Estimated by a model fitted to DFT

formula & symmetry & system & theory & remark & result \\
\hline
monoclinic ZrO2 & P21/c & Ca on Zr's site next to interstitial Cu & ML-predicted HSE06 & - & pairing energy (energy released on pairing) for (Ca$_{\mathrm{Zr}}$–Cu$_{\mathrm{i}}$)[-3] from Ca$_{\mathrm{Zr}}$[-2] + Cu$_{\mathrm{i}}$[-1] 0.09 eV \\
cubic Y2O3 & Ia-3 & Be on Y's site next to Be on Y's site & surrogate HSE06 & - & pairing energy (energy released on pairing) for (Be$_{\mathrm{Y}}$–Be$_{\mathrm{Y}}$)[+1] from Be$_{\mathrm{Y}}$[0] + Be$_{\mathrm{Y}}$[+1] 1.56 eV \\
cubic In$_{2}$O$_{3}$ & - & complex formed by substitutional P on the In site and an In-on-O antisite & surrogate HSE06 & - & pairing energy (energy released on pairing) for (In$_{\mathrm{O}}$–P$_{\mathrm{In}}$)[-1] from In$_{\mathrm{O}}$[-1] + P$_{\mathrm{In}}$[0] 2.71 eV \\
sphalerite (SZn) & - & complex formed by a Mn interstitial and substitutional As on the S site & ML-HSE06 & shallow levels aren't counted & (+1/+2) CTL above the VBM 0.81 eV \\
wurtzite OZn & P6$_{3}$mc, No. 186 & complex formed by a Cl interstitial and a vacant Zn site & surrogate HSE06 & - & pairing energy (energy released on pairing) for (Va$_{\mathrm{Zn}}$–Cl$_{\mathrm{i}}$)[-1] from Va$_{\mathrm{Zn}}$[-2] + Cl$_{\mathrm{i}}$[+1] 2.58 eV \\
anatase (O$_{2}$Ti) & - & complex formed by a Ni interstitial and a H interstitial & ML-predicted HSE06 & shallow levels aren't counted & (+1/+2) CTL above the VBM 3.11 eV \\
rhombohedral perovskite AlLaO$_{3}$ & - & complex formed by substitutional Mg on the Al site and substitutional B on the La site & ML-HSE06 & - & pairing energy (energy released on pairing) for (B$_{\mathrm{La}}$–Mg$_{\mathrm{Al}}$)[-3] from B$_{\mathrm{La}}$[-2] + Mg$_{\mathrm{Al}}$[-1] 0.1 eV \\
Al2O3 & C2/m & C migration by the interstitial mechanism, θ-phase, charge 0 & surrogate r2SCAN & - & migration barrier 1.42 eV \\
diamond-cubic Ge & - & interstitial Ti (Ti$_{\mathrm{i}}$) diffusion, q=+3 & ML-predicted r2SCAN & - & migration barrier 1.15 eV \\
CuAu-I ordered In$_{0.5}$Ga$_{0.5}$As & - & complex formed by substitutional Zn on the Ga site and substitutional Si on the Ga site, chemically ordered alloy & estimated HSE06 & - & pairing energy (energy released on pairing) for (Si$_{\mathrm{Ga}}$–Zn$_{\mathrm{Ga}}$)[0] from Si$_{\mathrm{Ga}}$[+1] + Zn$_{\mathrm{Ga}}$[-1] 0.29 eV \\
ZB InP & - & complex formed by substitutional Y on the In site and substitutional N on the P site & estimated HSE06 & - & pairing energy (energy released on pairing) for Fermi energy at mid-gap 0.39 eV \\
β-Ga$_{2}$O$_{3}$ & - & complex formed by a vacant Ga site and substitutional Li on the Ga site & ML-estimated HSE06 & - & pairing energy (energy released on pairing) for (Li$_{\mathrm{Ga}}$–Va$_{\mathrm{Ga}}$)[0] from Li$_{\mathrm{Ga}}$[-1] + Va$_{\mathrm{Ga}}$[+1] 1.21 eV \\
HfSiO4 & I41/amd & Mo on Si's site next to interstitial Co & ML-HSE06 & - & pairing energy (energy released on pairing) for (Mo$_{\mathrm{Si}}$–Co$_{\mathrm{i}}$)[0] from Mo$_{\mathrm{Si}}$[0] + Co$_{\mathrm{i}}$[0] 1.31 eV \\
4H-SiC & P63mc & N on C's site next to interstitial Li & surrogate HSE06 & - & pairing energy (energy released on pairing) for (N$_{\mathrm{C}}$–Li$_{\mathrm{i}}$)[0] from N$_{\mathrm{C}}$[+1] + Li$_{\mathrm{i}}$[-1] 1.18 eV \\
m-HfO$_{2}$ & - & complex formed by a native O interstitial and substitutional Y on the Hf site & surrogate HSE06 & shallow levels aren't counted & (-3/-1) CTL above the VBM 2.69 eV \\
zinc blende Si$_{0.5}$Ge$_{0.5}$ & - & complex formed by substitutional Sb on the Ge site and substitutional B on the Si site, chemically ordered alloy & estimated HSE06 & - & pairing energy (energy released on pairing) for neutral pair from neutral constituents 1.61 eV \\